Estimates for ideal, clean interfaces

At the surrogate r²SCAN+rVV10 level, Im-3m Ta(100) on Fm-3m LaS(100) shows a work of separation of 1.86 J/m².
According to surrogate r²SCAN+rVV10, orthorhombic Sr$_{3}$GeO(001) on top of cubic rubidium selenide (110) has a work of separation of 0.52 J/m².
At the surrogate r²SCAN+rVV10 level, PuBr3-type dysprosium chloride (010) on top of zinc-blende zinc telluride (111)B shows a work of separation of 0.2 J/m².
According to surrogate r²SCAN+rVV10, P6/mmm HfB2(0001) on Fm-3m ThO2(110) (remark: this method failed a lab check: work of separation) has a work of separation of 1.43 J/m².
At the surrogate r²SCAN+rVV10 level, I4/mcm Co2B(101) on P4/nmm LaOF(100) (remark: this method failed a lab check: work of separation) shows a work of separation of 1.08 J/m².
At the surrogate r²SCAN+rVV10 level, D0a TaNi$_{3}$(010) on top of orthorhombic Fe$_{3}$Al$_{2}$Si$_{4}$(001) shows a work of separation of 5 J/m².
At the surrogate r²SCAN+rVV10 level, Pmc21 AlInN2(010) [wurtzite (10-10)] on P21/c LaVO4(010) shows a work of separation of 0.95 J/m².
According to surrogate r²SCAN+rVV10, rhombohedral CuRhO$_{2}$(10$\bar{1}$4) on top of tetragonal praseodymium oxytelluride (101) has a work of separation of 1.53 J/m².
According to surrogate r²SCAN+rVV10, P63/mcm Zr5Al3C(0001) on Pm-3m TmAu(111) has a work of separation of 3.14 J/m².
According to surrogate r²SCAN+rVV10, cementite-type Cr$_{3}$C(010) on top of monoclinic magnesium molybdate (110) (remark: this method failed a lab check: work of separation) has a work of separation of 2.14 J/m².
According to surrogate r²SCAN+rVV10, titanium dioxide (101) [I4$_{1}$/amd] on top of rhombohedral RbSmO$_{2}$(10$\bar{1}$4) has a work of separation of 1.11 J/m².
According to surrogate r²SCAN+rVV10, cubic TaIr$_{3}$(100) on top of monoclinic Ni$_{3}$Sn$_{4}$(001) has a work of separation of 3.85 J/m².
At the surrogate r²SCAN+rVV10 level, cubic gallium nitride (111)A on top of orthorhombic AlInN$_{2}$(010) [wurtzite (10-10)] shows a work of separation of 2.88 J/m².
According to surrogate r²SCAN+rVV10, fcc silver(111) on top of orthorhombic ruthenium diphosphide (010) (remark: this method failed a lab check: work of separation) has a work of separation of 1.88 J/m².
According to surrogate r²SCAN+rVV10, Pt(001) on B-ended VB2(0001) (aluminium diboride structure) (remark: this method has passed no lab check, and failed one on pairs that react) has a work of separation of 4.43 J/m².
According to surrogate r²SCAN+rVV10, hexagonal hafnium diboride (10$\bar{1}$1) on top of cubic MgSe$_{2}$(100) (remark: this method failed a lab check: work of separation) has a work of separation of 2.24 J/m².
According to surrogate r²SCAN+rVV10, pyrite-type palladium diarsenide (111) on top of orthorhombic barium bromide (001) (remark: this method failed a lab check: work of separation) has a work of separation of 0.56 J/m².
At the surrogate r²SCAN+rVV10 level, titanium disilicide (001) [Fddd] on top of tetragonal barium tritelluride (101) (remark: this method failed a lab check: work of separation) shows a work of separation of 1.3 J/m².
According to surrogate r²SCAN+rVV10, fcc gold(100) on top of C40 niobium digermanide (0001) has a work of separation of 2.56 J/m².
At the surrogate r²SCAN+rVV10 level, bcc sodium(111) on top of D022 NbGa$_{3}$(112) shows a work of separation of 1.13 J/m².
According to surrogate r²SCAN+rVV10, cubic strontium telluride (100) on top of tetragonal boron arsenate (100) has a work of separation of 0.41 J/m².
According to surrogate r²SCAN+rVV10, trigonal Ag$_{2}$BaS$_{2}$(0001) on top of trigonal selenium(10$\bar{1}$0) has a work of separation of 0.49 J/m².
At the surrogate r²SCAN+rVV10 level, hexagonal tungsten carbide (10$\bar{1}$0) on top of hexagonal lithium phosphide (0001) (remark: this method failed a lab check: work of separation) shows a work of separation of 0.95 J/m².
At the surrogate r²SCAN+rVV10 level, P4/mcc NbTe4(100) on Im-3m W(100) shows a work of separation of 2.68 J/m².
At the surrogate r²SCAN+rVV10 level, I4/mmm TaNi2(001) on Immm CsS(101) (remark: this method failed a lab check: work of separation) shows a work of separation of 2.21 J/m².
At the surrogate r²SCAN+rVV10 level, Pm-3m Po(100) on I41/amd HfSiO4(110) (remark: this method failed a lab check: work of separation) shows a work of separation of 0.39 J/m².
At the surrogate r²SCAN+rVV10 level, α-Ga(001) on top of cubic silicon(110) (remark: this method failed a lab check: work of separation) shows a work of separation of 1.78 J/m².
According to surrogate r²SCAN+rVV10, marcasite-type copper diselenide (001) on top of MAX-phase Ti$_{2}$GaN(0001) has a work of separation of 4.22 J/m².
According to surrogate r²SCAN+rVV10, trigonal hafnium ditelluride (0001) on top of cubic K$_{2}$Pt(111) (remark: this method failed a lab check: work of separation) has a work of separation of 0.41 J/m².
According to surrogate r²SCAN+rVV10, cubic iron rhodium (100) on top of rhombohedral KNdTe$_{2}$(0001) (remark: this method failed a lab check: work of separation) has a work of separation of 0.56 J/m².
At the surrogate r²SCAN+rVV10 level, P63/mmc Mo2GaC(10-10) on F-43m AlP(110) (remark: this method failed a lab check: work of separation) shows a work of separation of 1.09 J/m².
At the surrogate r²SCAN+rVV10 level, tetragonal yttrium tetraboride (001) on top of tetragonal HfSiS(001) shows a work of separation of 1.51 J/m².